Estimates, from a fitted model

For each compound: ML-estimated average volume per atom [Å³]; ML-estimated characteristic Debye temperature [K]; ML-estimated melting point [K]
H4B6Mo2S4Cl5 17.0 251 643
GeNiGa4S8 21 315 1283
BiLi3H8O7 9.4 363 673
Ti7Tm6BaO24 11.8 506 2011
TlH3P6Cl2O 19.4 197 524
Ba3N3Br2 26 180 1108
ErSi2Pt 17.4 333 1882
InSiTaO6 12.0 495 1907
La3Pd5 (P-62m) 21 200 1422
H10Zn4SP2Br4 17.4 189 431
CsLiS 26 225 1083
RuSnCo2 13.7 347 1463
MgGe2NiO6 10.4 579 1828
Pb0.95Si0.05 31 98.3 515
Hg2Cs2Te3O12 16.2 257 1140
K2RePd3S6 23 183 1037